ML estimates.

| compound | space group | case | method | remark | result |
|---|---|---|---|---|---|
| BaZn2Se3 | #31 | - | ML-r2SCAN+rVV10 | - | predicted band gap 1.84 eV |
| In0.1875Al0.4375Ga0.375As0.375Sb0.625/In0.3125Ga0.6875As0.9375Sb0.0625 heterojunction, (001) orientation, at the in-plane lattice constant of InP | - | - | ML-HSE06 + SOC | this method failed a lab check | ΔEc (In0.3125Ga0.6875As0.9375Sb0.0625 relative to In0.1875Al0.4375Ga0.375As0.375Sb0.625) -0.86 eV |
| K2SO4 | #148 | 300 K | ML-r2SCAN | - | isotope-pure lattice thermal conductivity (LTC) 0.83 W m-1 K-1 |
| Mo3Os/3C-SiC(110) Schottky contact | - | - | ML-r2SCAN with HSE06 band edges | this method failed a lab check | barrier height ΦBn 0.50 eV |
| Cd0.75Mg0.25Te/Zn0.0625Cd0.5625Mg0.375Te on MgTe(110) | - | - | ML-HSE06 + SOC | this method failed a lab check | ΔEv (Cd0.75Mg0.25Te relative to Zn0.0625Cd0.5625Mg0.375Te) 0.11 eV |
| Cs2SiTeS2 | #44 | - | ML-r2SCAN+rVV10 | without LO-TO splitting | highest phonon wavenumber at q = 0 (without LO–TO splitting) 575 cm-1 |
| Ag3BeTe4 | #121 | - | ML-PBEsol + SOC | - | intrinsic resistivity at 300 K 63 uOhm cm |
| V2Co8Ni8Ir7 | #65 | - | ML-r2SCAN | - | heat of formation -0.09 eV/atom |
| amorphous indium zinc magnesium oxide (Zn/(In+Zn+Mg) = 0.29, Mg/(In+Zn+Mg) = 0.18) | - | - | ML-r2SCAN | a learned potential made the glass | static k value 14.2 |
| Zn6CuNiAg4 | #25 | - | ML-r2SCAN | - | predicted band gap 0.00 eV |
| PdCoZrSe3 | #63 | - | ML-r2SCAN+rVV10 | - | shear modulus G 26.0 GPa |
| Bi(0001)–ML WS2 interface | - | - | ML-r2SCAN+rVV10 with HSE06 band edges | this method failed a lab check | barrier height ΦBn 0.31 eV |
| SiGe (Ge content 71.875%)/SiSn (Sn content 9.375%) heterojunction, (110) orientation, at the in-plane lattice constant of Ge | - | - | ML-HSE06 + SOC | this method failed a lab check | ΔEv (Si0.28125Ge0.71875 relative to Si0.90625Sn0.09375) 0.26 eV |
| amorphous HfLaON (30.2 at.% Hf, 6.2 at.% La, 51.5 at.% O and 12.1 at.% N) | - | - | ML-r2SCAN+rVV10 | a learned potential made the glass | formation energy per atom -3.35 eV/atom |
| Li6BiSb | #166 | pair of Bi_Li and Li_Bi antisite defects, charge: 0 | ML-r2SCAN | - | E_f (close antisite pair) 3.21 eV |
| B0.9Al0.1S1.5–Ge interface | - | - | ML-r2SCAN with hybrid band edges | a learned potential made the glass; this method failed a lab check | ΔEc (B0.9Al0.1S1.5 relative to Ge) 2.64 eV |